Estimated by a model fitted to DFT

surrogate r²SCAN+rVV10 run on Si-ended W5Si3-structured W₅Si₃(110) with a Cr(110) overlayer (remark: this method has passed no lab check, and failed one on pairs that react) finished: work of separation W_sep = 3.62 J/m2
surrogate r²SCAN+rVV10 run on monoclinic Pd₇Se₂(001) on a tetragonal Hf₂Ge(101) substrate finished: work of separation W_sep = 3.77 J/m2
surrogate r²SCAN+rVV10 run on Pm-3m ThRh3(110) on Fm-3m KH(110) (remark: this method failed a lab check: work of separation) finished: work of separation W_sep = 1.66 J/m2
surrogate r²SCAN+rVV10 run on orthorhombic Ru₂Si(001) on an orthorhombic ScGe(111) substrate finished: work of separation W_sep = 3.25 J/m2
surrogate r²SCAN+rVV10 run on P-6m2 NbN(10-11) on P63/mmc Er(10-11) finished: work of separation W_sep = 3.3 J/m2
surrogate r²SCAN+rVV10 run on orthorhombic CaAg(010) on a fcc Au(100) substrate finished: work of separation W_sep = 2.32 J/m2
surrogate r²SCAN+rVV10 run on cubic Fe₄N(110) on an orthorhombic YSi(111) substrate finished: work of separation W_sep = 2.84 J/m2
surrogate r²SCAN+rVV10 run on Fm-3m LaSe(100) on P63/mmc C(0001) finished: work of separation W_sep = 0.52 J/m2